P63/mmc Ti(0001) on Fm-3m PbSe(100)
functional: ML-r2SCAN+rVV10 with HSE06 band edges
remark: this method failed a lab check
E_F − E_v at the interface: 0.42 eV